Compound & Space group & Functional & Maximum piezoelectric energy-harvesting figure of merit (FOM) [GPa] \\
\hline
orthorhombic SrC$_{6}$N$_{8}$ & Imm2 & ML-DFT (r2SCAN) & 0.95 \\